Machine-learning estimates, not calculations

formula; symmetry; system; method; result
HfZrO4; Pc; Cu on Hf's site next to a vacancy of Hf, an ordered alloy; ML-DFT-HSE06; binding energy (positive if they attract) (Cu_Hf(-2) + v_Hf(-4) → Cu_Hf–v_Hf(-6)) -0.42 eV
monoclinic ZrO2; P2_1/c, no. 14; interstitial lithium next to a missing zirconium atom (Li_i–V_Zr); ML-predicted DFT-HSE06; binding energy (positive if they attract) (v_Zr(0) + Li_i(+1) → v_Zr–Li_i(+1)) 1.72 eV
bixbyite In2O3; Ia-3; P on O's site next to Ti on In's site; ML-DFT-HSE06; binding energy (positive if they attract) (Fermi level at the conduction band's bottom) 0.65 eV
beta-Si3N4; -; silicon-on-nitrogen antisite defect next to a cadmium substitutional on silicon (SiN–CdSi); ML-DFT-HSE06; binding energy (positive if they attract) (between neutral defects) 6.06 eV
beta-Ga2O3; C2/m, no. 12; tungsten substitutional on gallium next to a boron substitutional on gallium (WGa–BGa); ML-estimated DFT-HSE06; binding energy (positive if they attract) (B_Ga(0) + W_Ga(+3) → B_Ga–W_Ga(+3)) 0.43 eV
α-Al2O3; -; interstitial copper next to a chlorine substitutional on oxygen (Cu_i–Cl_O); surrogate DFT-HSE06; binding energy (positive if they attract) (Cl_O(+1) + Cu_i(+1) → Cl_O–Cu_i(+2)) -0.01 eV
wurtzite GaN; P63mc; Be on Ga's site next to interstitial O; ML-predicted DFT-HSE06; binding energy (positive if they attract) (Be_Ga(0) + O_i(0) → Be_Ga–O_i(0)) 1.43 eV
wurtzite ZnO; -; tantalum substitutional on zinc next to a lithium substitutional on zinc (TaZn–LiZn); ML-estimated DFT-HSE06; binding energy (positive if they attract) (Li_Zn(-1) + Ta_Zn(+3) → Li_Zn–Ta_Zn(+2)) 1.52 eV
diamond-cubic Ge; -; interstitial oxygen next to interstitial lithium (O_i–Li_i); surrogate DFT-HSE06; binding energy (positive if they attract) (Fermi level at the valence band's top) 0.38 eV
antiferrodistortive SrTiO3; -; missing strontium atom next to a beryllium substitutional on titanium (VSr–BeTi); estimated DFT-HSE06; binding energy (positive if they attract) (Fermi level at the host's own trapped hole's level) 0.94 eV
rutile SnO2; -; silicon substitutional on tin next to a niobium substitutional on tin (SiSn–NbSn); estimated DFT-HSE06; binding energy (positive if they attract) (Nb_Sn(+1) + Si_Sn(+1) → Nb_Sn–Si_Sn(+2)) -0.03 eV
anatase TiO2; -; titanium-on-oxygen antisite defect next to a calcium substitutional on titanium (TiO–CaTi); ML-estimated DFT-HSE06; binding energy (positive if they attract) (Fermi level at the conduction band's bottom) 0.2 eV
α-quartz GeO2; P3121; P on Ge's site next to Ti on Ge's site; surrogate DFT-HSE06; binding energy (positive if they attract) (P_Ge(-1) + Ti_Ge(0) → P_Ge–Ti_Ge(-1)) 0.81 eV
3C-SiC; F-43m; Co on C's site next to interstitial Si; surrogate DFT-HSE06; binding energy (positive if they attract) (Co_C(0) + Si_i(+2) → Co_C–Si_i(+2)) 1.47 eV
zincblende ZnSe; -; missing zinc atom next to a calcium substitutional on zinc (VZn–CaZn); ML-predicted DFT-HSE06; binding energy (positive if they attract) (Ca_Zn(0) + v_Zn(0) → Ca_Zn–v_Zn(0)) 0.44 eV
BN; F-43m, no. 216; missing boron atom next to a fluorine substitutional on nitrogen (VB–FN); ML-estimated DFT-HSE06; binding energy (positive if they attract) (between neutral defects) 7.46 eV
zincblende Si0.5Ge0.5; -; interstitial fluorine next to interstitial beryllium (F_i–Be_i), an ordered alloy; ML-DFT-HSE06; binding energy (positive if they attract) (between neutral defects) 1.02 eV
Si-I; -; interstitial carbon next to a substitutional magnesium dopant (C_i–Mg_Si); ML-estimated DFT-HSE06; binding energy (positive if they attract) (Mg_Si(0) + C_i(0) → Mg_Si–C_i(0)) 2.05 eV
InGaZnO4; P2/m; vacancy of O next to interstitial Na, an ordered alloy; ML-DFT-HSE06; binding energy (positive if they attract) (Fermi level at the valence band's top) -0.52 eV
m-HfO2; -; lanthanum substitutional on hafnium next to an arsenic substitutional on hafnium (LaHf–AsHf); ML-predicted DFT-HSE06; binding energy (positive if they attract) (Fermi level at mid-gap) 0.77 eV
ZrSiO4; I4_1/amd, no. 141; interstitial chromium next to an iron substitutional on silicon (Cr_i–Fe_Si); ML-predicted DFT-HSE06; binding energy (positive if they attract) (Fe_Si(0) + Cr_i(+3) → Fe_Si–Cr_i(+3)) 0.47 eV
α-quartz SiO2; P3_221, no. 154; sulfur substitutional on oxygen next to a phosphorus substitutional on silicon (SO–PSi); ML-estimated DFT-HSE06; binding energy (positive if they attract) (Fermi level at mid-gap) 0.24 eV
zircon-type HfSiO4; -; interstitial hydrogen next to a barium substitutional on silicon (H_i–Ba_Si); surrogate DFT-HSE06; binding energy (positive if they attract) (Fermi level at the conduction band's bottom) -0.36 eV
MgO; Fm-3m; Ti on Mg's site next to Y on Mg's site; ML-DFT-HSE06; binding energy (positive if they attract) (Ti_Mg(+2) + Y_Mg(+1) → Ti_Mg–Y_Mg(+3)) -0.81 eV